Formula	Symmetry	System	Theory	Remark	Result
c-BN(001)/NbMnGe interface	-	-	ML-r²SCAN with HSE06 band edges	this method failed a lab check	electron barrier 3.3 eV
SrSnGa	Pnma	-	ML-r2SCAN meta-GGA	-	plasma frequency 3.3 eV
Ti2TaB6	P6/mmm	-	ML-r2SCAN meta-GGA	-	resistivity at 300 K 7 μΩ cm
Zr2Si2TeS	P4mm	-	ML-r2SCAN meta-GGA	-	bulk modulus 71 GPa
crystalline AlHf on amorphous HfSiO4 with 7 O/nm² between them	-	-	ML-r2SCAN meta-GGA	a learned potential made the glass	unrelaxed work of separation 2.0 J/m²
In0.875Al0.125P/GaP on InP(001)	-	-	ML-HSE06 with spin–orbit coupling	this method failed a lab check	hole barrier from the first layer into the second -0.4 eV
Mg	I4/mmm	isolated Sn impurity	ML-r2SCAN meta-GGA	-	heat of solution from its element -0.3 eV
ZrNb2C3	I4/mmm	-	ML-r2SCAN meta-GGA	-	mean linear thermal expansion at 300 K 7 ppm/K